Properties predicted by machine learning for possibly hypothetical materials:

NiScO2 [C2/m, #12] by ML-r2SCAN -> ε_elec from r2SCAN 5.93